ML-r2SCAN + SOC predicts that triclinic Pb15WS48 (space group P1, #1) has a k-linear conduction-band spin-splitting coefficient of 0.4429 eV Å. ML-r2SCAN + SOC predicts that monoclinic Cs6Ge5Se11S2 (space group C2/c, #15) has a k-linear conduction-band spin-splitting coefficient of 0.0000 eV Å. ML-r2SCAN + SOC gives Cs4Rb3FrH8 (space group R-3m) a k-linear conduction-band spin-splitting coefficient of 0.0000 eV Å. ML-r2SCAN + SOC gives orthorhombic In5Ga4As2P7 (space group Fmmm, #69) a k-linear conduction-band spin-splitting coefficient of 0.0000 eV Å. ML-r2SCAN + SOC gives cubic K2LiLuF6 (space group Fm-3m, #225) a k-linear conduction-band spin-splitting coefficient of 0.0000 eV Å. ML-r2SCAN + SOC gives rhombohedral SrGa2As2O (space group R3m, #160) a k-linear conduction-band spin-splitting coefficient of 0.1353 eV Å. ML-r2SCAN + SOC predicts that rhombohedral B3O3C (space group R-3, #148) has a k-linear conduction-band spin-splitting coefficient of 0.0000 eV Å. ML-r2SCAN + SOC gives triclinic C15H18Cl2O3 (space group P-1, #2) a k-linear conduction-band spin-splitting coefficient of 0.0000 eV Å. ML-r2SCAN + SOC predicts that Si8H7Cl3O (space group Pmmn) has a k-linear conduction-band spin-splitting coefficient of 0.0000 eV Å. ML-r2SCAN + SOC gives trigonal Li2CeN2 (space group P-3m1, #164) a k-linear conduction-band spin-splitting coefficient of 0.0000 eV Å. ML-r2SCAN + SOC predicts that hexagonal K3Ru2Br9 (space group P63/mmc, #194) has a k-linear conduction-band spin-splitting coefficient of 0.0000 eV Å. ML-r2SCAN + SOC gives monoclinic Mn6H16Cl2O2 (space group P21/c, #14) a k-linear conduction-band spin-splitting coefficient of 0.0000 eV Å. ML-r2SCAN + SOC gives TlInTa2O8 (space group I-4) a k-linear conduction-band spin-splitting coefficient of 0.0596 eV Å. ML-r2SCAN + SOC predicts that monoclinic HfTaN3 (space group P21/m, #11) has a k-linear conduction-band spin-splitting coefficient of 0.0000 eV Å. ML-r2SCAN + SOC gives trigonal Mg2Ga2O5 (space group P-3m1, #164) a k-linear conduction-band spin-splitting coefficient of 0.0000 eV Å. ML-r2SCAN + SOC gives triclinic C13H18N2Te6 (space group P-1, #2) a k-linear conduction-band spin-splitting coefficient of 0.0000 eV Å. ML-r2SCAN + SOC predicts that monoclinic TlSrTaS4 (space group P21/m, #11) has a k-linear conduction-band spin-splitting coefficient of 0.0000 eV Å. ML-r2SCAN + SOC gives C24H32FeN2O10 (space group P-1) a k-linear conduction-band spin-splitting coefficient of 0.0000 eV Å. ML-r2SCAN + SOC gives orthorhombic CaScF5 (space group Amm2, #38) a k-linear conduction-band spin-splitting coefficient of 0.0632 eV Å. ML-r2SCAN + SOC predicts that Ca8P4Cl3F (space group P1) has a k-linear conduction-band spin-splitting coefficient of 0.0390 eV Å. ML-r2SCAN + SOC predicts that orthorhombic Cs2Mg2FeH8 (space group Pbam, #55) has a k-linear conduction-band spin-splitting coefficient of 0.0000 eV Å. ML-r2SCAN + SOC gives tetragonal CaMnF4 (space group I41/a, #88) a k-linear conduction-band spin-splitting coefficient of 0.0000 eV Å. ML-r2SCAN + SOC predicts that triclinic ordered Li0.5Na0.5CaBO3 (space group P1, #1) has a k-linear conduction-band spin-splitting coefficient of 0.0251 eV Å. ML-r2SCAN + SOC gives triclinic C10H8FeGa4O2 (space group P-1, #2) a k-linear conduction-band spin-splitting coefficient of 0.0000 eV Å.